These calculated values have been blurred a little, so none is exact

crystal  symmetry  system  functional  remark  result
θ-Al2O3  -  nearest-neighbour pair of the F-on-O substitution and Mg at a site normally held by Al  approximate HSE06  -  transition level above valence band (0/-2) 6.52 eV
β-Si3N4  -  Si on N's site next to Ti on Si's site  approximate HSE06  -  neutral binding energy 1.61 eV
low quartz (SiO2)  -  Mg_Si-V_O pair  approximate HSE06  -  binding energy (positive if they attract) (Fermi level at the conduction band's bottom) 0.61 eV
rhombohedral LaAlO3  R-3c  Si atom occupying an Al site paired with an Al vacancy  approximate HSE06  -  binding energy (positive if they attract) (Fermi level at the conduction band's bottom) 0.53 eV
hafnon (HfSiO4)  -  O vacancy next to a missing Si atom  approximate HSE06  v_O–v_Si(+2) can rearrange into a lower defect; the host may rearrange around v_O–v_Si(+2); the host may rearrange around v_O–v_Si(+1); v_O–v_Si can rearrange into a lower defect  charge transition level (+2/+1) below the conduction band minimum 5.64 eV
β-Ga2O3  -  nearest-neighbor pair of a gallium atom at an interstitial site and calcium substituting for gallium  approximate HSE06  -  binding energy (positive if they attract) (Ca_Ga(-1) + Ga_i(+3) → Ca_Ga–Ga_i(+2)) 1.45 eV
monoclinic HfO2  P21/c  nearest-neighbour configuration of substitutional Zr on the Hf site and the S-on-O substitution  approximate HSE06  -  CBM-referenced depth of ε(+4/+2) 5.09 eV
YF3  Pnma  K on interstitial sites [+1], orthorhombic  approximate r2SCAN  -  migration energy (along [0 1 0]) 0.83 eV